Machine-learning estimates, not calculations

the tetragonal tantalum dioxide (110)/hexagonal technetium(0001) interface was studied in surrogate r2SCAN+rVV10, where its separation work equals 2.43 J m-2.
the delafossite PtCoO2(0001)/trigonal discandium carbide (0001) interface was studied in surrogate r2SCAN+rVV10, where its separation work equals 6.35 J m-2.
the cubic indium phosphide (110)/tetragonal neodymium oxytelluride (103) interface was studied in surrogate r2SCAN+rVV10, where its separation work equals 0.67 J m-2.
the cubic Co2MnGa(110)/cubic BaMoO3(110) interface was studied in surrogate r2SCAN+rVV10, where its separation work equals 2.06 J m-2.